Estimated by a model fitted to DFT

Task: estimate the ML-r²SCAN+rVV10 result for hexagonal beryllium(10-10)/orthorhombic platinum silicide (101).
Answer: separation work 2.89 J/m^2

Task: estimate the ML-r²SCAN+rVV10 result for cubic LaMg₂(110)/cubic PdGa(110).
Answer: separation work 2.88 J/m^2

Task: estimate the ML-r²SCAN+rVV10 result for cubic potassium magnesium hydride (100)/tetragonal zinc gallium selenide (100).
Answer: separation work 0.22 J/m^2

Q: What does ML-r²SCAN+rVV10 give for cubic LaRu₂(111)/cubic NdPt₂(111)?
A: The separation work is 3.72 J/m^2.

Q: What does ML-r²SCAN+rVV10 give for rhombohedral molybdenum diboride (10-14)/cubic MgAg(111)?
A: The separation work is 2.25 J/m^2.

Q: What does ML-r²SCAN+rVV10 give for tetragonal neodymium oxychloride (001)/orthorhombic antimony selenide (101)?
A: The separation work is 0.27 J/m^2.

Task: estimate the ML-r²SCAN+rVV10 result for cubic chromium(100)/cubic lead telluride (100) (remark: this method failed a lab check: work of separation).
Answer: separation work 1.55 J/m^2

Task: estimate the ML-r²SCAN+rVV10 result for rhombohedral boron suboxide (0001)/orthorhombic RuAl₂(001).
Answer: separation work 3.48 J/m^2

Task: estimate the ML-r²SCAN+rVV10 result for P4/nmm LaOBr(001) on P4/nmm AgLaOS(001).
Answer: separation work 0.55 J/m^2

Q: What does ML-r²SCAN+rVV10 give for a CuAu(101) coating on Pt-terminated PtCoO₂(0001) (remark: this method has passed no lab check, and failed one on pairs that react)?
A: The ideal work of separation (W_sep) is 4.22 J/m^2.

Task: estimate the ML-r²SCAN+rVV10 result for cubic cesium bromide (110)/cubic germanium telluride (100).
Answer: separation work 0.25 J/m^2

Task: estimate the ML-r²SCAN+rVV10 result for cubic potassium zinc fluoride (110)/rhombohedral sodium lutetium sulfide (10-14).
Answer: separation work 0.68 J/m^2

Q: What does ML-r²SCAN+rVV10 give for cubic cobalt aluminide (110)/cubic lithium bromide (100) (remark: this method failed a lab check: work of separation)?
A: The separation work is 0.33 J/m^2.

Q: What does ML-r²SCAN+rVV10 give for cubic NdMg₂(111)/cubic potassium chloride (100) (remark: this method failed a lab check: work of separation)?
A: The separation work is 0.36 J/m^2.

Task: estimate the ML-r²SCAN+rVV10 result for hexagonal magnesium(0001)/tetragonal OsAl₂(101) (remark: this method failed a lab check: work of separation).
Answer: separation work 2.38 J/m^2

Task: estimate the ML-r²SCAN+rVV10 result for tetragonal Hf₃Ge₂(111)/orthorhombic zinc silicon nitride (100) (remark: this method failed a lab check: work of separation).
Answer: separation work 3.03 J/m^2